rhombohedral Ba-In compound Ba3In4 in R-3
functional: ML-r2SCAN meta-GGA
E: 28.4 GPa

monoclinic Rb2BaUS4 (rubidium barium uranium sulfide) in P2/m
functional: ML-r2SCAN+rVV10 shifted to the HSE06 gap
E_onset (direct absorption, α = 1/μm): 2.75 eV